Surrogate-model predictions

The Li_Zn–Ta_In pair in IGZO in #10 (ordered alloy phase) was studied in ML-predicted HSE06, where its E_bind (E_F at the CBM, energy released on pairing) equals 0.74 eV. The O_i–O_i pair in wurtzite aluminum nitride in #186 was studied in surrogate HSE06, where its E_bind (O_i⁰ + O_i⁰ → (O_i-O_i)⁰, energy released on pairing) equals 0.89 eV. The C_i–K_i pair in monoclinic hafnium oxide was studied in surrogate HSE06, where its E_bind (neutral defects, energy released on pairing) equals 2.62 eV. The Si_O–Cl_i pair in rutile tin dioxide was studied in surrogate HSE06, where its E_bind (Si_O⁺⁴ + Cl_i⁺¹ → (Si_O-Cl_i)⁺⁵, energy released on pairing) equals -0.51 eV. Within ML-estimated HSE06, La on Hf's site next to Lu on Hf's site in HfZrO4 in Pc (an ordered alloy) is found to have an E_bind (La_Hf⁺¹ + Lu_Hf⁻¹ → (La_Hf-Lu_Hf)⁰, energy released on pairing) of 0.71 eV. Within estimated HSE06, the Na_Ga–F_i pair in zinc blende gallium arsenide is found to have an E_bind (Na_Ga⁰ + F_i⁺¹ → (Na_Ga-F_i)⁺¹, energy released on pairing) of 0.97 eV. Interstitial C next to interstitial Fe in BN in F-43m was studied in ML-estimated HSE06, where its E_bind (C_i⁺¹ + Fe_i⁺¹ → (C_i-Fe_i)⁺², energy released on pairing) equals 1.13 eV. The Sc_Ga–N_i pair in α-gallium nitride was studied in estimated HSE06, where its E_bind (Sc_Ga⁰ + N_i⁻¹ → (Sc_Ga-N_i)⁻¹, energy released on pairing) equals 0.68 eV. The Sc_Zr–Co_i pair in monoclinic zirconia in #14 was studied in surrogate HSE06, where its E_bind (Sc_Zr⁻¹ + Co_i⁻¹ → (Sc_Zr-Co_i)⁻², energy released on pairing) equals 0.12 eV. The Cl_O–In_Zn pair in zincite (zinc oxide) was studied in estimated HSE06, where its E_bind (neutral defects, energy released on pairing) equals -0.79 eV. Within surrogate HSE06, the Cl_O–Cl_O pair in bixbyite indium oxide in #206 is found to have an E_bind (neutral defects, energy released on pairing) of -0.29 eV. Within ML-estimated HSE06, the F_O–In_La pair in A-lanthanum oxide is found to have an E_bind (E_F at midgap, energy released on pairing) of 0.22 eV. Within surrogate HSE06, the C_Ga–O_i pair in monoclinic gallium oxide is found to have an E_bind (C_Ga⁺² + O_i⁺¹ → (C_Ga-O_i)⁺³, energy released on pairing) of 0.99 eV. Within ML-predicted HSE06, the P_O–F_i pair in hafnon (hafnium silicate) is found to have an E_bind (P_O⁺² + F_i⁻¹ → (P_O-F_i)⁺¹, energy released on pairing) of 2.87 eV. Within ML-HSE06, the S_Si–Co_i pair in diamond cubic silicon is found to have an E_bind (S_Si⁰ + Co_i⁺¹ → (S_Si-Co_i)⁺¹, energy released on pairing) of 0.9 eV. The Ge_Y–Li_i pair in C-type yttrium oxide was studied in ML-estimated HSE06, where its E_bind (Ge_Y⁻³ + Li_i⁺¹ → (Ge_Y-Li_i)⁻², energy released on pairing) equals 1.71 eV. Within estimated HSE06, the Ca_Si–Li_Si pair in α-quartz silica is found to have an E_bind (neutral defects, energy released on pairing) of 4.09 eV. The Cu_i–Na_i pair in zinc blende SiGe (ordered alloy phase) was studied in ML-predicted HSE06, where its E_bind (neutral defects, energy released on pairing) equals 0.83 eV. The Ti_Si–Mn_i pair in 4H-silicon carbide was studied in surrogate HSE06, where its E_bind (Ti_Si⁰ + Mn_i⁰ → (Ti_Si-Mn_i)⁰, energy released on pairing) equals 0.87 eV. The Ta_Ga–Co_i pair in 3C-gallium phosphide was studied in estimated HSE06, where its E_bind (Ta_Ga⁺¹ + Co_i⁺¹ → (Ta_Ga-Co_i)⁺², energy released on pairing) equals -0.11 eV. Lu on Ti's site next to Nb on Ti's site in anatase TiO2 in I41/amd was studied in ML-estimated HSE06, where its E_bind (Lu_Ti⁰ + Nb_Ti⁺¹ → (Lu_Ti-Nb_Ti)⁺¹, energy released on pairing) equals -0.01 eV. Within ML-predicted HSE06, the Al_Ga–Ge_Ga pair in CuAu-I ordered GaInAs2 (ordered alloy phase) is found to have an E_bind (E_F at the CBM, energy released on pairing) of -0.03 eV. The Sn_Al–H_i pair in alpha-alumina in #167 was studied in ML-predicted HSE06, where its E_bind (E_F at the CBM, energy released on pairing) equals 0.3 eV. The B_Ge–F_Ge pair in diamond-cubic germanium in #227 was studied in ML-HSE06, where its E_bind (B_Ge⁻¹ + F_Ge⁺² → (B_Ge-F_Ge)⁺¹, energy released on pairing) equals 0.69 eV.